Surrogate-model predictions

{"compound": "rutile SnO2", "system": "complex of germanium at the tin position and a hydrogen interstitial defect", "method": "ML-HSE", "complex binding energy for neutral pair from neutral constituents (isolated defects minus complex) [eV]": 0.21}
{"compound": "zincite (ZnO)", "system": "complex of sulfur at the oxygen position and strontium at the zinc position", "method": "ML-estimated HSE", "remark": "shallow levels aren't counted", "(2+/0) defect level below the bottom of the conduction band [eV]": 2.14}
{"compound": "Si", "space_group": "Fd-3m, cubic", "system": "silicon-vacancy-assisted migration of silicon-site titanium, diamond-cubic, +1 charge state", "method": "estimated HSE", "migration barrier [eV]": 2.08}
{"compound": "monoclinic ZrO2", "space_group": "P21/c, monoclinic", "system": "complex of aluminum at the zirconium position and indium at the zirconium position", "method": "surrogate HSE", "complex binding energy for (Al_Zr–In_Zr)[0] formed from Al_Zr[0] + In_Zr[0] (isolated defects minus complex) [eV]": 1.53}
{"compound": "corundum (Al2O3)", "system": "complex of lithium at the aluminum position and tin at the aluminum position", "method": "surrogate HSE", "remark": "shallow levels aren't counted", "(1-/3-) defect level above the top of the valence band [eV]": 6.71}
{"compound": "ordered Hf0.5Zr0.5O2", "space_group": "Pc, monoclinic", "system": "complex of manganese at the zirconium position and interstitial hafnium, chemically ordered alloy", "method": "estimated HSE", "complex binding energy for (Mn_Zr–Hf_i)[1-] formed from Mn_Zr[2-] + Hf_i[1+] (isolated defects minus complex) [eV]": 2.31}
{"compound": "tantalum nitride TaN", "space_group": "P-6m2, hexagonal", "system": "nitrogen-vacancy-assisted migration of nitrogen-site gold, WC-type", "method": "estimated r²SCAN", "migration barrier [eV]": 4.9}
{"compound": "2H-WSe2", "space_group": "P63/mmc, hexagonal", "system": "complex of aluminum at the tungsten position and a chromium interstitial defect", "method": "surrogate HSE", "complex binding energy for (Al_W–Cr_i)[1-] formed from Al_W[2-] + Cr_i[1+] (isolated defects minus complex) [eV]": 2.43}
{"compound": "baddeleyite-type HfO2", "system": "complex of carbon at the oxygen position and copper at the hafnium position", "method": "ML-predicted HSE", "remark": "shallow levels aren't counted", "(5+/4+) defect level above the top of the valence band [eV]": 1.16}
{"compound": "bixbyite In2O3", "space_group": "Ia-3, cubic", "system": "complex of phosphorus at the indium position and phosphorus at the indium position", "method": "ML-estimated HSE", "complex binding energy for neutral pair from neutral constituents (isolated defects minus complex) [eV]": 1.34}
{"compound": "beta-Si3N4", "system": "complex of potassium at the silicon position and phosphorus at the silicon position", "method": "ML-predicted HSE", "complex binding energy for (K_Si–P_Si)[2-] formed from K_Si[3-] + P_Si[1+] (isolated defects minus complex) [eV]": 2.3}
{"compound": "calcium fluoride CaF2", "space_group": "Fm-3m, cubic", "system": "interstitial rhenium (Re_i) diffusion, fluorite-type, +2 charge state", "method": "ML-predicted r²SCAN", "migration barrier [eV]": 2.12}
{"compound": "BN", "space_group": "F-43m, cubic", "system": "complex of fluorine at the nitrogen position and an iron interstitial defect", "method": "estimated HSE", "remark": "shallow levels aren't counted", "(0/1-) defect level below the bottom of the conduction band [eV]": 1.06}
{"compound": "4H-SiC", "system": "complex of tin at the carbon position and a copper interstitial defect", "method": "ML-HSE", "remark": "shallow levels aren't counted", "(2+/1+) defect level above the top of the valence band [eV]": 0.3}
{"compound": "CuAu-I ordered InGaAs2", "space_group": "P-4m2", "system": "La on In's site next to P on As's site, an ordered alloy", "method": "ML-predicted HSE", "complex binding energy for neutral pair from neutral constituents (isolated defects minus complex) [eV]": 0.09}
{"compound": "Sc2O3", "space_group": "Ia-3", "system": "S migration by the vacancy mechanism, bixbyite, on O's site, paired with a vacancy of O, charge +2", "method": "ML-estimated HSE", "migration barrier [eV]": 1.95}
{"compound": "2H-MoS2", "system": "complex of calcium at the molybdenum position and a beryllium interstitial defect", "method": "ML-predicted HSE", "complex binding energy for (Ca_Mo–Be_i)[0] formed from Ca_Mo[2-] + Be_i[2+] (isolated defects minus complex) [eV]": 2.15}
{"compound": "titanium carbide TiC", "space_group": "Fm-3m, cubic", "system": "titanium-vacancy-assisted migration of titanium-site beryllium, rock-salt", "method": "surrogate r²SCAN", "migration barrier [eV]": 4.65}
{"compound": "α-quartz SiO2", "space_group": "P3221", "system": "P on Si's site next to interstitial N", "method": "ML-HSE", "complex binding energy for (P_Si–N_i)[3+] formed from P_Si[1+] + N_i[2+] (isolated defects minus complex) [eV]": -1.98}
{"compound": "rhombohedral perovskite LaAlO3", "system": "complex of beryllium at the lanthanum position and scandium at the lanthanum position", "method": "estimated HSE", "complex binding energy for neutral pair from neutral constituents (isolated defects minus complex) [eV]": 0.16}
{"compound": "HfSiO4", "space_group": "I41/amd, tetragonal", "system": "interstitial boron (B_i) diffusion, zircon-type, +1 charge state", "method": "estimated r²SCAN", "migration barrier [eV]": 1.18}
{"compound": "bixbyite Y2O3", "system": "complex of sodium at the yttrium position and tungsten at the yttrium position", "method": "ML-HSE", "complex binding energy for (Na_Y–W_Y)[0] formed from Na_Y[2-] + W_Y[2+] (isolated defects minus complex) [eV]": 1.3}
{"compound": "hexagonal La2O3", "system": "complex of a hydrogen interstitial defect and a sodium interstitial defect", "method": "ML-HSE", "complex binding energy for neutral pair from neutral constituents (isolated defects minus complex) [eV]": 3.7}
{"compound": "Si2N2O", "space_group": "Cmc21", "system": "As on O's site next to F on O's site", "method": "estimated HSE", "complex binding energy for E_F at the CBM (isolated defects minus complex) [eV]": -0.01}
{"compound": "zinc-blende GaAs", "system": "complex of fluorine at the arsenic position and a chromium interstitial defect", "method": "ML-HSE", "complex binding energy for E_F at the VBM (isolated defects minus complex) [eV]": -0.24}
{"compound": "SrTiO3", "space_group": "I4/mcm", "system": "H migration by the interstitial mechanism, tetragonal, charge -1", "method": "surrogate r²SCAN", "migration barrier [eV]": 0.91}
{"compound": "wurtzite GaN", "system": "complex of silver at the gallium position and a fluorine interstitial defect", "method": "estimated HSE", "remark": "shallow levels aren't counted", "acceptor ionization energy (0/1-) [eV]": 0.83}
{"compound": "lithium tantalum oxide LiTaO3", "space_group": "R3c, rhombohedral", "system": "interstitial boron (B_i) diffusion, rhombohedral, -1 charge state", "method": "ML-HSE", "migration barrier [eV]": 1.33}
{"compound": "β-Ga2O3", "space_group": "C2/m, monoclinic", "system": "complex of a fluorine interstitial defect and interstitial gallium", "method": "surrogate HSE", "complex binding energy for (F_i–Ga_i)[2+] formed from F_i[1-] + Ga_i[3+] (isolated defects minus complex) [eV]": 1.74}
{"compound": "2H-WS2", "system": "complex of beryllium at the tungsten position and nitrogen at the sulfur position", "method": "ML-estimated HSE", "remark": "shallow levels aren't counted", "acceptor ionization energy (0/1-) [eV]": 0.25}
{"compound": "cuprite (Cu2O)", "system": "complex of sodium at the copper position and yttrium at the copper position", "method": "ML-estimated HSE", "complex binding energy for neutral pair from neutral constituents (isolated defects minus complex) [eV]": 0.14}
{"compound": "zinc-blende SiGe", "space_group": "F-43m", "system": "Re on Ge's site next to a vacancy of Ge, an ordered alloy", "method": "ML-predicted HSE", "complex binding energy for E_F at midgap (isolated defects minus complex) [eV]": 1.46}